| crystal | symmetry | case | theory | remark | result |
|---|---|---|---|---|---|
| Li4P2Se6 | C2/m | (100) surface, from the bulk band edges | ML-HSE | - | ionisation energy 6.03 eV |
| Ba<sub>3</sub>YFeN<sub>4</sub> | P-1, triclinic | - | ML-r²SCAN | - | ΔE<sub>f</sub> -0.87 eV per atom |
| crystalline NbTiRe<sub>2</sub>/amorphous ZrO<sub>2</sub> | - | - | ML-r²SCAN | a learned potential made the glass | unrelaxed work of separation 3.72 J/m2 |
| Ca<sub>2</sub>N/AlN(0001) metal-semiconductor junction | - | - | ML-r2SCAN with HSE06 band edges | this method failed a lab check | φ<sub>Bn</sub> 2.14 eV |
| In<sub>0.75</sub>Ga<sub>0.25</sub>As<sub>0.8125</sub>Sb<sub>0.1875</sub>/InAs heterojunction on InP(001) | - | - | ML-HSE06 + spin-orbit coupling | this method failed a lab check | conduction band lineup (second layer measured from the first layer) -0.10 eV |
| W<sub>3</sub>Si | Pm-3n, cubic | (321) facet | ML-r²SCAN | - | surface formation energy 3.04 J/m2 |
| HfPt/amorphous HfSiO<sub>4</sub>, interfacial oxygen 2 nm⁻² | - | - | ML-r²SCAN | a learned potential made the glass | unrelaxed work of separation 2.64 J/m2 |
| Na2BiInSe4 | P2/c | - | ML-HSE | - | estimated VBM–CBM gap 1.56 eV |
| La<sub>5</sub>Sb<sub>4</sub>P | R3m, rhombohedral | (11-20) facet | ML-r2SCAN+rVV10 | - | surface formation energy 0.99 J/m2 |
| Sr(111)/LiNbO<sub>3</sub>(11−20) | - | - | ML-r2SCAN+rVV10 | this method failed a lab check | W<sub>sep</sub> 1.56 J/m2 |
| Cs<sub>2</sub>Cd<sub>3</sub>Te<sub>4</sub> | Ibam, orthorhombic | neutral Te monovacancy (VTe), in the tellurium-rich limit | ML-r2SCAN+rVV10 | - | energy of formation 2.38 eV |
| Sr<sub>3</sub>Ta<sub>2</sub>O<sub>7</sub> | I4/mmm, tetragonal | - | ML-r²SCAN | without LO-TO splitting | top zone-centre optical mode 661 cm-1 |
| La<sub>2</sub>RhIr<sub>3</sub>Ge<sub>4</sub> | P-4m2, tetragonal | - | ML-r²SCAN | - | modulus of rigidity 60 GPa |
| Ca<sub>2</sub>LaYS<sub>4</sub> | P2/m, monoclinic | neutral S monovacancy (VS), in the sulfur-rich limit | ML-r2SCAN+rVV10 | - | energy of formation 5.31 eV |
| amorphous In69Ti31 | - | - | ML-r2SCAN+rVV10 | a learned potential made the glass | ΔE<sub>f</sub> 0.02 eV per atom |
| Cu<sub>5</sub>O<sub>8</sub> | F-43m, cubic | neutral O monovacancy (VO), in the oxygen-rich limit | ML-r²SCAN | - | energy of formation 0.13 eV |